Within ML-r2SCAN+rVV10 with HSE06 band edges, CaSnO3(001) (Pnma) with an AgGaS2(101) (I-42d) overlayer is found to have a valence band offset of AgGaS2 with respect to CaSnO3 of 2.19 eV.
Within ML-r2SCAN+rVV10 with HSE06 band edges, GeO2(110) (P42/mnm) with a Ca2V2O7(001) (P-1) overlayer, fit 2 is found to have a valence band offset of Ca2V2O7 with respect to GeO2 of -0.14 eV.
Fm-3m CsF(100) on I41/a SrZnF4(001) was studied in ML-r2SCAN+rVV10 with HSE06 band edges, where its valence band offset of CsF with respect to SrZnF4 equals 1.34 eV.
Al2O3(01-12) (R-3c) with a WS2(0001) (P63/mmc) overlayer was studied in ML-r2SCAN+rVV10 with HSE06 band edges, where its valence band offset of WS2 with respect to Al2O3 equals 2.63 eV.